Machine-learning estimates, not calculations

According to estimated HSE06, a Zn substitutional on B adjacent to a missing N atom in h-boron nitride (remark: shallow levels aren't counted) has a transition level above valence band (+1/0) of 0.64 eV.

According to ML-estimated HSE06, the F interstitial adjacent to Ca replacing In (F_i–Ca_In) in c-In2O3 (remark: shallow levels aren't counted) has a transition level above valence band (0/-1) of 0.9 eV.